Rough figures, taken from calculations and perturbed at random.

System: B_Si at the a-Ti0.50Si0.50/Si contact (plane 5, site 8, 4 Si neighbours, wide sample 1); functional: approximate r2SCAN (Ansatz, unrelaxed); E_seg relative to the bulk: -0.44 eV.
In approximate r2SCAN+rVV10 with HSE06 band edges, the p-SBH associated with cubic ZrN(100) on an orthorhombic ScAlN2(010) [wurtzite (10-10)] substrate (remark: this method failed a lab check: a barrier's change between two metals on one substrate) is 2.38 eV.
The value we adopt for the approximate r2SCAN+rVV10 unrelaxed work of adhesion of the NbSe2/1L-PtTe2 contact is about 0.3 J/m^2.
Approximate HSE06 binding energy of the complex for neutral pair from neutral constituents (positive if bound) for a F–Cl defect pair (F_i–Cl_O) in monoclinic zirconium dioxide (remark: the host may rearrange around F_i(0); F_i can rearrange into a lower defect): 4.35 eV.
Our approximate HSE06 estimate of the binding energy of the complex for (In_Hf-Nb_Hf)^0 from In_Hf^-1 + Nb_Hf^+1 (positive if bound) for In on Hf's site next to Nb on Hf's site in monoclinic HfO2 (P21/c) is 0.29 eV.
When a Σ17(410) boundary in copper whose interstice 1 is occupied by sulfur is treated with approximate r2SCAN, the ΔE_seg per defect is about -0.78 eV.
With approximate HSE06, the metastable (0/-1) level's depth below the conduction band minimum for Zr on In's site next to interstitial O in bixbyite In2O3 (Ia-3) is 0.67 eV.
Modelling P21/c MoO2(010) on Pnma SnSe(100) (remark: this method failed a lab check: a barrier's change between two metals on one substrate) with approximate r2SCAN+rVV10 with HSE06 band edges, one finds that the p-SBH is 0.1 eV.
The binding energy of the complex for p-type limit, EF = Ev (positive if bound) for a H–F defect pair (H_i–F_O) in α-beryllium oxide, according to approximate HSE06, is -0.65 eV.
Based on approximate r2SCAN, the partition energy in In0.5Al0.5P relative to In0.5Ga0.5P for S in place of P at the interface of In0.5Al0.5P on In0.5Ga0.5P(001) (1.55×10¹⁴ per cm²) is estimated at about 0.0 eV.
[approximate r2SCAN] The lowest site segregation energy ΔE_seg for a solid solution of lanthanum in molybdenum at a temperature of 900 K is -2.23 eV.
The value we adopt for the approximate r2SCAN (VASP, relaxed, k points: 4) E_seg relative to the bulk of Ga substituting for Si in the amorphous Ti0.50(Si,Ge)0.50 film of a contact to Si0.5Ge0.5 (sample 7, site 11, 7 Ti and 2 Si neighbors) is -0.09 eV.
In approximate HSE06, the binding energy of the complex for (Al_Hf-La_Hf)^0 from Al_Hf^0 + La_Hf^0 (positive if bound) associated with Al on Hf's site next to La on Hf's site in HfZrO4 (Pc, an ordered alloy) (remark: the host may rearrange around Al_Hf–La_Hf(0)) is 1.48 eV.
Approximate r2SCAN puts the unrelaxed W_sep for crystalline Nb3Ti on amorphous Al2O3 with 4.5 O/nm² between them (remark: a learned potential made the glass) at 2.3 J/m^2.
Result for a H–Ti defect pair (H_i–Ti_Ga) in monoclinic gallium(III) oxide, approximate HSE06 level, binding energy of the complex for neutral pair from neutral constituents (positive if bound): about 0.05 eV.
For the VBO (PbTiO3 − PbHf0.25Ti0.75O3) for the interface of PbTiO3 with PbHfxTi1−xO3 (x = 0.25), coherently strained to (001)-oriented PbTiO3, the approximate dielectric-dependent hybrid + SOC value is about -0.3 eV.
For the interface of Zn0.875Mg0.125S0.375Se0.625 with Ge, coherently strained to (110)-oriented MgS0.8125Se0.1875, the approximate HSE06 + SOC VBO (Zn0.875Mg0.125S0.375Se0.625 − Ge) is about -1.77 eV.
